Properties predicted by machine learning for materials that may not exist.

We ran ML-DFT-r2SCAN on Ge6La3N11 (P-42_1m) and found that its bulk modulus B is 139 GPa. When crystalline Pd3WN4 on an a-Al2O3 substrate is calculated with ML-DFT-r2SCAN (remark: a learned potential made the glass; this method failed a lab check), the Φm,eff is 4.57 eV. We ran ML-r2SCAN with HSE06 band edges on a Rb antisite on the Cd site in CdO2Rb2 (Pbcn) (remark: further charges may be stable) and found that its acceptor ionization energy (1−/0) is 1.27 eV. When GaMg3Pt5Sc (P4/mmm) is calculated with ML-DFT-r2SCAN, the estimated energy band gap is 0.00 eV. We ran ML-DFT-r2SCAN on crystalline HfW on amorphous Al2O3 (remark: a learned potential made the glass; this method failed a lab check) and found that its Φm,eff is 3.83 eV. We ran ML-DFT-r2SCAN on Sc8Sr4Th3 (I4/m) and found that its E_f is 0.15 eV atom⁻¹. We ran ML-DFT-HSE06 on CaCs2Se2 (Ibam) and found that its estimated energy band gap is 3.31 eV. When O5Sc16Te15 (C222_1) is calculated with ML-r2SCAN+rVV10, the E_f is -1.97 eV atom⁻¹.